Rough figures, taken from calculations and perturbed at random.

The lowest calculated energy vs. the NN pair (charge -2, separation 3.21 Å) that approximate DFT-r2SCAN assigns to B on Si's site next to C on N's site in Si2N2O (Cmc21) (remark: B_Si–C_N can rearrange into a lower defect) is -0.1 eV.
Approximate DFT-r2SCAN predicts the lowest calculated energy vs. the NN pair (charge -3, separation 4.94 Å) for the Y(Zr)-C(O) associate in monoclinic ZrO2 (#14) to be -0.40 eV.
Evaluating the lowest calculated energy vs. the NN pair (charge +1, separation 4.55 Å) for N on O's site next to a vacancy of O in cubic Y2O3 (Ia-3) with approximate DFT-r2SCAN gives 0.12 eV.
Within approximate DFT-r2SCAN, the lowest calculated energy vs. the NN pair (charge +1, separation 3.57 Å) for the V(O)-Lu(Hf) associate in monoclinic HfO2 comes to 0.28 eV.
The predicted lowest calculated energy vs. the NN pair (charge -2, separation 4.41 Å) for the Ga(Ge)-Al(Ge) associate in tetragonal GeO2, using approximate DFT-r2SCAN, is -0.18 eV.
Checked the approximate DFT-r2SCAN lowest calculated energy vs. the NN pair (charge -1, separation 4.71 Å) for the C(Ge)-Al(Ge) associate in diamond-cubic Ge and got about 0.9 eV.
Our approximate DFT-r2SCAN estimate of the lowest calculated energy vs. the NN pair (charge +2, separation 4.7 Å) for the Si(Ga)-S(As) associate in ZB GaAs is about -0.4 eV.
Modelling the N(O)-La(Hf) associate in HfO2 (#29) with approximate DFT-r2SCAN, one finds that the lowest calculated energy vs. the NN pair (charge -2, separation 4.42 Å) is -0.38 eV.
Density functional theory with approximate DFT-r2SCAN puts the lowest calculated energy vs. the NN pair (charge +1, separation 3.23 Å) for As on N's site next to Ge on Ga's site in wurtzite GaN (P63mc) at 0.18 eV.
Entry for N on O's site next to N on O's site in cubic Y2O3 (Ia-3): approximate DFT-r2SCAN lowest calculated energy vs. the NN pair (charge -2, separation 3.93 Å) = about 0.1 eV.
Checked the approximate DFT-r2SCAN lowest calculated energy vs. the NN pair (charge -2, separation 4.56 Å) for the Y(Zr)-Al(Zr) associate in monoclinic ZrO2 and got 0.28 eV.
